These calculated values have been blurred a little, so none is exact

Task: estimate the approximate r2SCAN result for Sn migration by the vacancy mechanism in Ni (Fm-3m) (fcc, on Ni's site, paired with a vacancy of Ni).
Answer: migration barrier (in all three dimensions) 1.14 eV

Task: estimate the approximate HSE06 result for an oxygen vacancy defect next to chlorine replacing oxygen in baddeleyite (zirconium dioxide).
Answer: transition level below conduction band (+3/+2) 1.25 eV